monoclinic Cs$_2$ZnSi$_2$Bi$_2$S$_9$ (space group #13), T = 300 K by ML-r2SCAN+rVV10 -> isotopically pure lattice thermal conductivity 0.6 W/m·K